Machine-learning estimates, not calculations

Crystal	Symmetry	System	Method	Remark	Result
In2O3	-	Br interstitial, q = +3, bixbyite	ML-estimated r2SCAN	-	diffusion barrier 1.46 eV
orthorhombic Si2N2O	-	Ru_int^+2	ML-predicted r2SCAN	-	kinetic barrier to long-range diffusion 0.82 eV
α-quartz GeO2	-	extra Cu atom between lattice sites with substitutional Al on the Ge site as its nearest neighbour	surrogate HSE06	-	complex binding energy for total charge 0 1.16 eV
ZrO2	P42/nmc	Ag(i) in the +2 charge state, tetragonal	estimated r2SCAN	-	energy barrier for diffusion (excluding formation) 1.91 eV
α-Al2O3	-	C_Al-Sr_Al pair	ML-HSE06	shallow levels aren't counted	CBM-referenced depth of ε(+1/0) 6.88 eV
rutile SnO2	-	Br in interstitial configuration [-1]	ML-predicted HSE06	-	kinetic barrier to long-range diffusion 0.4 eV
wurtzite BeO	P63mc	S on O's site next to Zn on Be's site	ML-estimated HSE06	shallow levels aren't counted	distance of the +1/0 level below the conduction band 7.86 eV
ZnTe	F-43m	single Cu interstitial and P at a site normally held by Zn on neighbouring sites	estimated HSE06	-	binding energy (positive if they attract) (between neutral defects) 1.84 eV
bulk hexagonal BN	-	single P atom replacing N and Cu occupying one B site side by side	estimated HSE06	-	charge-conserving binding energy for Cu_B(-1) + P_N(0) → Cu_B–P_N(-1) 1.72 eV
rutile TiO2	-	Fe on Ti's site next to interstitial H	ML-predicted HSE06	-	binding energy (positive if they attract) (Fe_Ti(-2) + H_i(+1) → Fe_Ti–H_i(-1)) 0.28 eV
SiC	-	Sn interstitial with charge +1, 4H	ML-estimated r2SCAN	-	migration energy 3.04 eV
wurtzite ZnO	-	Ca on Zn's site next to interstitial Li	estimated HSE06	-	binding energy (Fermi level at the valence band's top) 0.06 eV
SiO2	P3221	diffusing F interstitials in charge state +1, α-quartz	estimated r2SCAN	-	migration barrier 1.14 eV
Sc2O3	Ia-3	vanadium migration by the interstitial mechanism, bixbyite, charge +3	estimated HSE06	-	migration barrier 2.04 eV
C	Fd-3m	F_C substitutional defect next to an extra H atom between lattice sites	ML-estimated HSE06	-	binding energy with the Fermi level at the conduction band's bottom 2.56 eV
zircon-type ZrSiO4	-	As_O-V_O pair	ML-estimated HSE06	-	binding energy (positive if they attract) (As_O(+2) + v_O(+2) → As_O–v_O(+4)) -0.01 eV
zinc-blende InP	-	substitutional Zr on the In sublattice paired with a Ni_i interstitial	ML-HSE06	-	binding energy for E_F pinned at the valence band's top -0.57 eV
m-HfO2	-	Mn_i interstitial beside Lu replacing a Hf atom	ML-HSE06	-	complex binding energy with E_F at the host's own trapped hole's level 0.88 eV
β-Si3N4	-	As_Si-Li_i complex	estimated HSE06	shallow levels aren't counted	-2/-4 level, VBM-referenced 5.78 eV
cubic GaP	-	hafnium substituting for gallium paired with a Si_Ga substitution	estimated HSE06	-	binding energy (positive if they attract) (Hf_Ga(+1) + Si_Ga(+1) → Hf_Ga–Si_Ga(+2)) -0.31 eV
fluorite CaF2	-	nearest-neighbour configuration of O occupying one F site and a single As atom replacing Ca	surrogate HSE06	-	energy lowering upon pairing, As_Ca(+3) + O_F(0) → As_Ca–O_F(+3) 0.96 eV
HfSiO4	-	+5 state of As in interstitial configuration, zircon-type	estimated r2SCAN	-	diffusion barrier 1.52 eV
cubic Y2O3	Ia-3	Sb on the Y site beside O substituting for Y	ML-HSE06	shallow levels aren't counted	ε(+3/+2) − E_V 2.12 eV
diamond cubic Si	-	complex of Zn at a Si site and interstitial Na	ML-estimated HSE06	shallow levels aren't counted	E(0/-1) − E_VBM 0.26 eV